ML estimates for materials that may not exist (not first-principles results):

Calculations on Ti3Cu on amorphous Al2O3 with 2 O/nm² between them with ML-r2SCAN (remark: a learned potential made the glass) yield an unrelaxed work of adhesion of 3.24 J/m^2.
With ML-r2SCAN, we obtain for a film of Sr<sub>3</sub>Co on Al<sub>2</sub>O<sub>3</sub> (remark: a learned potential made the glass) an unrelaxed work of adhesion of 2.37 J/m^2.
With ML-r2SCAN, we obtain for a film of CdTi on SiO<sub>2</sub> (remark: a learned potential made the glass) an unrelaxed work of adhesion of 0.51 J/m^2.
With ML-r2SCAN, we obtain for a film of Tl<sub>3</sub>Ti on HfO<sub>2</sub> (remark: a learned potential made the glass) an unrelaxed work of adhesion of 1.04 J/m^2.
Calculations on a film of Ni<sub>3</sub>La on ZrO<sub>2</sub> with ML-r2SCAN (remark: a learned potential made the glass) yield an unrelaxed work of adhesion of 2.64 J/m^2.
Calculations on a film of CoTl on ZrO<sub>2</sub> with ML-r2SCAN (remark: a learned potential made the glass) yield an unrelaxed work of adhesion of 0.28 J/m^2.
With ML-r2SCAN, we obtain for Co3Lu on amorphous Al2O3 (remark: a learned potential made the glass) an unrelaxed work of adhesion of 2.74 J/m^2.
With ML-r2SCAN, we obtain for a film of Tl<sub>3</sub>Rh on ZrO<sub>2</sub>, with 7 interfacial O atoms per nm² (remark: a learned potential made the glass) an unrelaxed work of adhesion of 2.27 J/m^2.